{"formula": "LiFeW2O8", "sg": "P2/c, #13", "xc": "ML-HSE06 hybrid DFT", "optical dielectric constant": 4.69}
{"formula": "NaCrP2S6 (111) surface", "sg": "Fdd2, #43", "case": "from the bulk band edges", "xc": "ML-HSE06 hybrid DFT", "IP [eV]": 6.85}
{"formula": "ErS on InGaP2(001)", "xc": "ML-r2SCAN meta-GGA", "interface energy E_int [J/m2]": 0.07}
{"formula": "Sr4NiGa3", "sg": "P4/mmm, #123", "xc": "ML-r2SCAN meta-GGA", "Drude plasma energy ħΩ_p [eV]": 4.11}